# Surrogate-model predictions (not first-principles results)

Q: What does ML-r2SCAN meta-GGA give for SrLaFZn (F-43m)?
A: The density of states at the Fermi level is 0.564 per eV per atom.